Compound; Theory; Result
P2_1/c SrBiO3(011) deposited on F-43m GaAs(111)A, coincidence cell 3; ML-r2SCAN+rVV10 with HSE06 band edges; E_v(SrBiO3) - E_v(GaAs) -0.74 eV
C2/c MgGeO3(110) deposited on I4_1/a SrWO4(001); ML-r2SCAN+rVV10 with HSE06 band edges; E_v(MgGeO3) - E_v(SrWO4) 0.61 eV
R-3m NaRhO2(10-14) deposited on P6_3/mmc MoSe2(0001); ML-r2SCAN+rVV10 with HSE06 band edges; E_v(NaRhO2) - E_v(MoSe2) -0.10 eV
Pn-3m SiC2N4(111) deposited on I4/mmm Ca4Sb2O(001); ML-r2SCAN+rVV10 with HSE06 band edges; E_v(SiC2N4) - E_v(Ca4Sb2O) -3.22 eV